## non-crystalline Zr0.52Si0.3Ti0.18O0.8N0.8
ML-r²SCAN results
remark: a learned potential made the glass
εs: 22

## ordered Ga1.75Al0.25O3 [P-1], Mg dopant on a Ga site
ML-HSE results
remark: further charges may be stable
donor level (+1/0) above Ev: 0.2 eV

## ruthenium ditelluride (RuTe2) [Pnnm], Sb dopant on a Te site, at the defect's most favorable μ limit
ML-r²SCAN with HSE06 band edges results
remark: further charges may be stable
defect formation energy with EF halfway between the VBM and CBM: 0.2 eV

## TaC (100) contact to 1L WSi2N4
ML-r²SCAN+rVV10 results
work of separation without relaxation: 0.4 J/m^2

## monolayer ZrNCl on Ru(11-20)
ML-r²SCAN+rVV10 results
work of separation without relaxation: 0.8 J/m^2

## ClSrH [P4/nmm]
ML-r²SCAN results
shear modulus of elasticity: 25 GPa

## TaZn2P4H9O10 [Pmma]
ML-r²SCAN results
hole effective mass mh*: 4 m_e

## Ba5La4CdO12 [Cm]
ML-r²SCAN results
hole effective mass mh*: 3.1 m_e

## CePdCd(10-10) slab [P-62m]
ML-r²SCAN results
work function: 3.0 eV

## MoMn deposited on a-Al2O3
ML-r²SCAN results
remark: a learned potential made the glass
ideal work of separation with unrelaxed surfaces: 2.3 J/m^2

## a-Ta0.6La0.4O1.8N0.2/GaN heterojunction
ML-r²SCAN with hybrid band edges results
remark: a learned potential made the glass; this method failed a lab check
conduction band offset (Ta0.6La0.4O1.8N0.2 relative to GaN): 1.4 eV

## YScB2O6 [P-1]
ML-r²SCAN results
shear modulus of elasticity: 69 GPa